Machine-learning estimates, not calculations

crystal & functional & work of separation [J/m²] \\
\hline
P6$_3$/mmc Zr$_2$N$_2$S (0001) on top of Fm$\bar{3}$m lithium oxide (111) & surrogate r²SCAN+rVV10 & 0.65 \\
Fm$\bar{3}$m Co$_2$MnSi (110) on top of Pm$\bar{3}$m YPt$_3$ (110) & surrogate r²SCAN+rVV10 & 4.32 \\